A fitted model's guesses for possibly hypothetical materials (not first-principles results):

formula, symmetry, functional, long-wavelength index of refraction
Sb2O(SeO4)(PuO3), P-1, ML-r2SCAN shifted to the HSE06 gap, 2.06